A $\mathrm{Sr_{Ag}}$ center in tetragonal AgIn$_3$Sb$_2$Se$_2$ (P$\bar{4}$m2, tetragonal) was studied in ML-r2SCAN+rVV10 with HSE06 band edges (remark: further charges may be stable), where its transition level above valence band (+1/0) equals 0.29 eV.
A $\mathrm{Tm_{Ca}}$ center in trigonal CaF$_6$NaY (P3, trigonal) was studied in ML-DFT-HSE06 (remark: further charges may be stable; 4f levels left out), where its transition level above valence band (+1/0) equals 8.53 eV.
Within ML-DD-RSH-CAM, a $\mathrm{Ni_{Cu}}$ center in orthorhombic Cu$_2$RbS$_4$V (Ama2, orthorhombic) (remark: further charges may be stable) is found to have a transition level above valence band (+1/0) of 1.25 eV.
A $\mathrm{V_{Lu}}$ center in tetragonal CuLuO$_2$ (P4$_2$/mmc, tetragonal) was studied in ML-DFT-HSE06 (remark: further charges may be stable), where its transition level above valence band (+1/0) equals 0.24 eV.
Within ML-DFT-HSE06, a $\mathrm{Ga_{N}}$ center in triclinic Ca$_4$N$_4$Ti (P$\bar{1}$, triclinic) (remark: further charges may be stable) is found to have a transition level above valence band (+1/0) of 1.31 eV.
Within ML-DFT-HSE06, a $\mathrm{Si_{B}}$ center in triclinic AlB$_7$O$_{12}$ (P$\bar{1}$, triclinic) (remark: further charges may be stable) is found to have a transition level above valence band (+1/0) of 4.75 eV.
Within ML-DFT-HSE06, a $\mathrm{N_{i}}$ center in orthorhombic CuIn$_2$N$_5$Si$_2$ (Pbcm, orthorhombic) (remark: further charges may be stable) is found to have a transition level above valence band (+1/0) of 0.71 eV.
Within ML-r2SCAN with HSE06 band edges, a $\mathrm{H_{i}}$ center in triclinic P$_{10}$Si$_7$Sr (P1, triclinic) (remark: further charges may be stable) is found to have a transition level above valence band (+1/0) of 1.32 eV.
Within ML-r2SCAN with HSE06 band edges, a $\mathrm{V_{Li}}$ center in orthorhombic Li$_3$NbSe$_4$ (Pna2$_1$, orthorhombic) (remark: further charges may be stable) is found to have a transition level above valence band (+1/0) of 0.43 eV.
Within ML-DFT-HSE06, a $\mathrm{Cu_{i}}$ center in orthorhombic AlF$_3$ (Cmcm, orthorhombic) (remark: further charges may be stable) is found to have a transition level above valence band (+1/0) of 7.28 eV.
Pr on Ba's site in BaYCuTe3 (Cmcm) was studied in ML-r2SCAN+rVV10 with HSE06 band edges (remark: further charges may be stable; 4f levels left out), where its transition level above valence band (+1/0) equals 1.10 eV.
S on As's site in InAs (P63mc) was studied in ML-DFT-HSE06 (remark: further charges may be stable), where its transition level above valence band (+1/0) equals 0.45 eV.
Within ML-DD-RSH-CAM, a $\mathrm{V_{Y}}$ center in monoclinic Be$_2$F$_8$RbY (C2/m, monoclinic) (remark: further charges may be stable) is found to have a transition level above valence band (+1/0) of 3.11 eV.
A $\mathrm{Cd_{Ti}}$ center in tetragonal CdO$_6$TiW (P$\bar{4}$2$_1$m, tetragonal) was studied in ML-r2SCAN+rVV10 with HSE06 band edges (remark: further charges may be stable), where its transition level above valence band (+1/0) equals 0.68 eV.
A $\mathrm{Au_{i}}$ center in monoclinic AuNaO$_2$ (P2$_1$/c, monoclinic) was studied in ML-DFT-HSE06 (remark: further charges may be stable), where its transition level above valence band (+1/0) equals 2.18 eV.
Within ML-DFT-HSE06, a $\mathrm{Cl_{O}}$ center in monoclinic AlHO$_2$ (C2/m, monoclinic) (remark: further charges may be stable) is found to have a transition level above valence band (+1/0) of 5.49 eV.